Crystal & Space group & Case & Method & Formation energy [eV] \\
\hline
Ag$_5$AsSe$_4$ & P1, no. 1 & neutral missing As atom, As-rich & ML-r2SCAN+rVV10 & 1.40 \\
CaGeO$_3$ & C2/c, no. 15 & neutral missing Ge atom, Ge-rich & ML-r2SCAN meta-GGA & 8.13 \\
Ca$_4$Sc$_6$CO$_{15}$ & P4$_1$2$_1$2, no. 92 & neutral missing O atom, O-rich & ML-r2SCAN meta-GGA & 4.86 \\
Y3Ge & Cmmm & neutral Ge vacancy, Ge-rich & ML-r2SCAN meta-GGA & 3.23 \\
Bi$_2$MnSe$_4$ & R-3m, no. 166 & neutral missing Bi atom, Bi-rich & ML-r2SCAN+rVV10 & 2.12 \\
C2H5CsN3O4PS & P-1 & neutral S vacancy, S-rich & ML-r2SCAN+rVV10 & 1.52 \\
BaLu$_2$O$_4$ & Pnma, no. 62 & neutral missing O atom, O-rich & ML-r2SCAN meta-GGA & 6.98 \\
Y$_3$Ga$_2$Al$_3$O$_{12}$ & Ia-3d, no. 230 & neutral missing Al atom, Al-rich & ML-r2SCAN meta-GGA & 12.63 \\
Sc$_5$Ni$_2$Ag$_3$In$_3$Sn$_2$ & P6$_3$mc, no. 186 & neutral missing Ag atom, Ag-rich & ML-r2SCAN+rVV10 & 0.82 \\
Ni2Sb3 & P-3m1 & neutral Sb vacancy, Sb-rich & ML-r2SCAN meta-GGA & 1.03 \\
Zr$_5$Nb$_4$ & P6$_3$/mcm, no. 193 & neutral missing Nb atom, Nb-rich & ML-r2SCAN meta-GGA & 1.82 \\
La3OS3 & I4132 & neutral O vacancy, O-rich & ML-r2SCAN meta-GGA & 6.36 \\